# Values estimated by a neural network for real and hypothetical materials (not calculations)

[ML-r2SCAN meta-GGA] Co3Si7Y3 in P6_3mc: density ρ = 5.2 g/cc